Output of a DFT surrogate for real and hypothetical materials

Calculations on Ag1 As1 Ba2 (P-4m2, #115) with ML-G0W0 with spin-orbit coupling yield an estimated band gap of 0.65 eV. Calculations on ZrMn3Si2 (P312) with ML-DFT (r2SCAN) yield a shear modulus of 87 GPa. With ML-HSE06+SOC, we obtain for the AlAsP (68.75% P)/InGaP (75% In) heterojunction, strained to GaAs0.8125P0.1875 (001) (remark: this method failed a lab check) an electron barrier from the first layer into the second of 0.13 eV. With ML-r²SCAN+rVV10 with HSE06 band edges, we obtain for P21/c As2Se3(010) deposited on R-3m Sr3V2O8(0001) a valence offset (film less substrate) of 0.42 eV. With ML-DFT (r2SCAN), we obtain for the (10-11) surface of TlDy2InSe4 (R-3m) a surface energy of 0.42 J/m2. Calculations on a film of Os(0001) on TaC(001) (rock salt type) with ML-r²SCAN+rVV10 (remark: this method failed a lab check) yield a work of separation of 3.83 J/m². With ML-DFT (r2SCAN), we obtain for AlAsO4·H2O (P-1, #2) (remark: without LO-TO splitting) a highest zone-center phonon frequency of 3615 cm-1. With ML-r²SCAN+rVV10 with HSE06 band edges, we obtain for P42/mbc SeO2(100) deposited on I4/mmm Na2HgO2(001) a valence offset (film less substrate) of -3.59 eV. Calculations on Rb2LiVS4 (Fddd) with ML-DFT (r2SCAN) yield a static dielectric constant of 7.0. With ML-r²SCAN with HSE06 band edges, we obtain for N_{Te} in Ag1 Al1 Se1 Te1 (Cc, #9) (remark: further charges may be stable) a transition level above valence band (0/-1) of 0.07 eV. With ML-r²SCAN+rVV10 with HSE06 band edges, we obtain for N on Sb's site in CdAlSbSe (I212121) (in the growth that favours it most) (remark: further charges may be stable) a formation energy with Fermi level in mid gap of 2.87 eV. Calculations on the (11-1) face of Ag4 Ga9 Ho3 Mg9 Y3 (C2/c, #15) with ML-RPBE yield an adsorption energy of N by RPBE of -1.22 eV.